# Neural-network predictions (not first-principles results)

With ML-r2SCAN, we obtain for LaPd6Si3 [P21/c, #14] a plasma frequency of 2.66 eV. With ML-HSE06, we obtain for Se3Si2Te [C2, #5] an electronic permittivity of 6.33. With ML-r2SCAN with HSE06 band edges, we obtain for the NbC/ZnO(10-10) interface (remark: this method failed a lab check) an electron barrier of -0.10 eV. With ML-r2SCAN, we obtain for the (133) surface of CuPZr2 [Amm2, #38] a surface energy of 1.77 J/m2. Calculations on In0.375Ga0.625As/In0.0625Ga0.9375As0.875P0.125 on InP(110) with ML-HSE06 with spin–orbit coupling (remark: this method failed a lab check) yield a hole barrier from the first layer into the second of -0.06 eV. With ML-HSE06 with spin–orbit coupling, we obtain for an In0.625Al0.1875Ga0.1875As/InP0.25As0.75 heterostructure, pseudomorphic on In0.25Ga0.75As(001) (remark: this method failed a lab check) an electron barrier from the first layer into the second of -0.21 eV. Calculations on amorphous Ge48Sn52 with ML-r2SCAN+rVV10 (remark: a learned potential made the glass) yield a Young's modulus of 58 GPa. With ML-TASK, we obtain for Nb2O7Sn [I41/acd, #142] an estimated band gap of 3.30 eV. With ML-r2SCAN with HSE06 band edges, we obtain for a carbon dopant on a selenium site in AlCuSSe [I212121, #24] (remark: further charges may be stable) a transition level above valence band (0/-1) of 0.79 eV. Calculations on Sr2ScInTe5 [Cmc21] with ML-r2SCAN+rVV10 yield a shear modulus of 19.0 GPa. With ML-r2SCAN, we obtain for Mg3Zn3Fe4Sn3Te3Pd2 [I-4m2] a plasma frequency of 1.84 eV. Calculations on HgS2Sr [Pmc21, #26] with ML-r2SCANh (remark: without LO-TO splitting) yield a highest zone-center phonon of 330 cm-1.